Neural-network predictions for materials that may not exist.

According to ML-r2SCAN meta-GGA, ZrV4ZnInGe3 (Fdd2) has a plasma frequency of 1.7 eV.